Machine-learning estimates, not calculations

monoclinic HfO2, interstitial Cu directly beside one Li atom in place of a host Hf atom by surrogate HSE06 → pair binding energy (Li_Hf(-3) + Cu_i(+2) → Li_Hf–Cu_i(-1)) 2.9 eV